Machine-learning estimates (not first-principles results).

When a molybdenum(110) (Im-3m) contact to Sr3GeO(100) (Pnma) is calculated with ML-r2SCAN+rVV10 with HSE06 band edges (remark: this method failed a lab check), the E_c − E_F at the interface is 0.7 eV. When ZnHfF6 (No. 67) is calculated with ML-HSE06, the high-frequency dielectric constant ε_∞ is 2.2. We ran ML-r2SCAN+rVV10 on amorphous As–Te–Se (31 at.% As, 49 at.% Te and 20 at.% Se) (remark: a learned potential made the glass) and found that its density ρ is 5.2 g/cm³. When ScCuGe (No. 187) is calculated with ML-HSE06, the estimated electronic band gap is 0.0 eV. When Rh2SiSe5 (Cm) is calculated with ML-r2SCAN+rVV10, the effective mass (holes) is 0.9 m0. When Ba8Sm3Mg3NbN12 (No. 64) (calculated at 300 K) is calculated with ML-r2SCAN, the lattice thermal conductivity without isotope scattering is 1.5 W m⁻¹ K⁻¹. When a film of yttrium dihydride on c-BN(110) is calculated with ML-r2SCAN with HSE06 band edges (remark: this method failed a lab check), the E_c − E_F at the interface is 2.5 eV. We ran ML-GW (G0W0 from r2SCAN) on SrMgSn2As4 (R3) and found that its estimated electronic band gap is 1.2 eV. We ran ML-r2SCAN with HSE06's shift on amorphous HfSiScOx (Hf:Si:Sc = 61:30:9) (remark: a learned potential made the glass; this method failed a lab check) and found that its estimated Tauc gap is 5.8 eV. We ran ML-r2SCAN+U+rVV10 on Lu2Ti2MoO10 (R-3m) and found that its E_f is -3.1 eV atom⁻¹. When Sm2PdAg3P4 (No. 115) is calculated with ML-r2SCAN, the unscreened plasma frequency is 3.8 eV. When 1L-Sb2Te3 on a rhodium ditelluride electrode is calculated with ML-r2SCAN+rVV10, the unrelaxed work of separation W_sep is 0.4 J/m2. We ran ML-HSE06 on Ag2RhCl5 (No. 2) and found that its high-frequency dielectric constant ε_∞ is 4.2. When Mg2BeAs2 (Cmc21) is calculated with ML-r2SCAN+rVV10, the conduction-band effective mass is 0.3 m0. When P63/mmc LaSeF(0001) on P63/mmc C(0001) is calculated with ML-r2SCAN+rVV10 (remark: this method failed a lab check), the W_sep is 0.3 J/m2. We ran ML-r2SCAN, quasi-harmonic to first order on Sc4P3 (No. 220) and found that its α_V/3 at room temperature (r2SCAN) is 12 ×10⁻⁶ K⁻¹.